Approximate values from a learned model for real and hypothetical materials.

Task: estimate the ML model of a dielectric-dependent hybrid + spin-orbit coupling result for the junction between KNbO3 and K0.5Ag0.5NbO3 grown on Sr0.5Pb0.5Sn0.5Ti0.5O3(001) (remark: this method failed a lab check).
Answer: hole barrier from the first layer into the second -0.25 eV

Q: What does an ML model of a dielectric-dependent hybrid + spin-orbit coupling give for the junction between PbTiO3 and KNb0.25Sb0.75O3 grown on NaTa0.25Sb0.75O3(001) (remark: this method failed a lab check)?
A: The hole barrier from the first layer into the second is 1.93 eV.

Task: estimate the ML model of a dielectric-dependent hybrid + spin-orbit coupling result for the junction between Ba0.5Pb0.5Sn0.5Ti0.5O3 and Ba0.5Sr0.5Hf0.75Ti0.25O3 grown on Ba0.5Ca0.5TiO3(001) (remark: this method failed a lab check).
Answer: hole barrier from the first layer into the second 0.74 eV

Q: What does an ML model of a dielectric-dependent hybrid + spin-orbit coupling give for the junction between La0.5Y0.5ScO3 and Ca0.5Pb0.5Hf0.25Ge0.75O3 grown on SrTiO3(001) (remark: this method failed a lab check)?
A: The hole barrier from the first layer into the second is -0.97 eV.

Q: What does an ML model of a dielectric-dependent hybrid + spin-orbit coupling give for the junction between La0.5Y0.5Al0.25In0.75O3 and LaAl0.25Sc0.75O3 grown on Sr0.5Pb0.5TiO3(001) (remark: this method failed a lab check)?
A: The hole barrier from the first layer into the second is 0.13 eV.

Task: estimate the ML model of a dielectric-dependent hybrid + spin-orbit coupling result for β-Al0.25In0.25Ga1.5O3/β-Al0.5Ga1.5O3 on β-In0.25Ga1.75O3(001) (remark: this method failed a lab check).
Answer: hole barrier from the first layer into the second -0.04 eV

Q: What does an ML model of a dielectric-dependent hybrid + spin-orbit coupling give for the junction between CaSnO3 and BaSnO3 grown on SrHfO3(001) (remark: this method failed a lab check)?
A: The hole barrier from the first layer into the second is -0.14 eV.

Q: What does an ML model of a dielectric-dependent hybrid + spin-orbit coupling give for the junction between KSbO3 and Ca0.5Pb0.5TiO3 grown on PbHfO3(001) (remark: this method failed a lab check)?
A: The hole barrier from the first layer into the second is -1.18 eV.

Q: What does an ML model of a dielectric-dependent hybrid + spin-orbit coupling give for the junction between β-Ga2O3 and β-Al1.25Lu0.5Ga0.25O3 grown on β-Al0.25Ga1.75O3(010) (remark: this method failed a lab check)?
A: The hole barrier from the first layer into the second is -0.08 eV.

Task: estimate the ML model of a dielectric-dependent hybrid + spin-orbit coupling result for the junction between β-In2O3 and β-Al0.75Ga1.25O3 grown on β-Ga2O3(010) (remark: this method failed a lab check).
Answer: hole barrier from the first layer into the second 0.12 eV

Q: What does an ML model of a dielectric-dependent hybrid + spin-orbit coupling give for β-In0.25Ga1.75O3/β-Al0.75Ga1.25O3 on β-Al0.25Sc0.25Ga1.5O3(−201) (remark: this method failed a lab check)?
A: The hole barrier from the first layer into the second is 0.25 eV.

Task: estimate the ML model of a dielectric-dependent hybrid + spin-orbit coupling result for the junction between La0.5Y0.5ScO3 and Ba0.5Pb0.5TiO3 grown on Sr0.5Pb0.5ZrO3(001) (remark: this method failed a lab check).
Answer: hole barrier from the first layer into the second -0.72 eV

Task: estimate the ML model of a dielectric-dependent hybrid + spin-orbit coupling result for Y0.5Bi0.5Ga0.25Lu0.75O3/AgTa0.25Nb0.75O3 on NdGaO3(001) (remark: this method failed a lab check).
Answer: hole barrier from the first layer into the second 0.36 eV

Task: estimate the ML model of a dielectric-dependent hybrid + spin-orbit coupling result for the junction between KNbO3 and La0.5Bi0.5Al0.25Sc0.75O3 grown on SrZrO3(001) (remark: this method failed a lab check).
Answer: hole barrier from the first layer into the second -0.27 eV

Task: estimate the ML model of a dielectric-dependent hybrid + spin-orbit coupling result for the junction between β-Al0.75In0.25GaO3 and β-Al1.5In0.5O3 grown on β-Al0.75Ga1.25O3(−201) (remark: this method failed a lab check).
Answer: hole barrier from the first layer into the second 0.08 eV

Q: What does an ML model of a dielectric-dependent hybrid + spin-orbit coupling give for the junction between La0.5Y0.5Al0.5In0.5O3 and Sr0.5Ca0.5TiO3 grown on BiScO3(001) (remark: this method failed a lab check)?
A: The hole barrier from the first layer into the second is -0.41 eV.

Q: What does an ML model of a dielectric-dependent hybrid + spin-orbit coupling give for the junction between Ba0.5Pb0.5HfO3 and BaSnO3 grown on BaSn0.75Ti0.25O3(001) (remark: this method failed a lab check)?
A: The hole barrier from the first layer into the second is 0.99 eV.

Q: What does an ML model of a dielectric-dependent hybrid + spin-orbit coupling give for the junction between β-Al1.5In0.5O3 and β-Al0.75Ga1.25O3 grown on β-Al0.25Ga1.75O3(−201) (remark: this method failed a lab check)?
A: The hole barrier from the first layer into the second is 0.09 eV.

Task: estimate the ML model of a dielectric-dependent hybrid + spin-orbit coupling result for the junction between β-Ga2O3 and β-Al1.5In0.5O3 grown on β-Al0.25In0.25Ga1.5O3(010) (remark: this method failed a lab check).
Answer: hole barrier from the first layer into the second 0.26 eV

Q: What does an ML model of a dielectric-dependent hybrid + spin-orbit coupling give for the junction between β-Ga2O3 and β-LuGaO3 grown on β-Al0.75Ga1.25O3(010) (remark: this method failed a lab check)?
A: The hole barrier from the first layer into the second is -0.35 eV.

Task: estimate the ML model of a dielectric-dependent hybrid + spin-orbit coupling result for the junction between K0.5Ag0.5NbO3 and SrZr0.25Sn0.75O3 grown on KTaO3(001) (remark: this method failed a lab check).
Answer: hole barrier from the first layer into the second 0.98 eV

Task: estimate the ML model of a dielectric-dependent hybrid + spin-orbit coupling result for β-Al1.5In0.5O3/β-Al0.25In0.25Ga1.5O3 on β-Al1.25Ga0.75O3(010) (remark: this method failed a lab check).
Answer: hole barrier from the first layer into the second -0.24 eV

Q: What does an ML model of a dielectric-dependent hybrid + spin-orbit coupling give for the junction between BaZr0.25Ti0.75O3 and Ba0.5Sr0.5Hf0.25Ti0.75O3 grown on La0.5Bi0.5In0.5Y0.5O3(001) (remark: this method failed a lab check)?
A: The hole barrier from the first layer into the second is -0.05 eV.

Q: What does an ML model of a dielectric-dependent hybrid + spin-orbit coupling give for the junction between LaScO3 and PbHf0.5Ti0.5O3 grown on PbHfO3(001) (remark: this method failed a lab check)?
A: The hole barrier from the first layer into the second is -0.91 eV.